# A fitted model's guesses (not calculations)

| Crystal | Space group | Theory | Result |
|---|---|---|---|
| Au₃IrGa₂ | #72 | ML-r²SCAN | interband ε2 at 1.25 eV 31.3 |
| LaRh2GaGe | I4mm | ML-r²SCAN | E_coh per atom 5.27 eV/atom |
| LuAcV2O8 | I-4m2 | ML-r²SCAN | VB1–VB2 splitting in the spin channel of the VBM 0.021 eV |
| Ba₂NiZn₄ | #139 | ML-r²SCAN | largest sphere-integrated spin magnetisation 0.23 μ_B |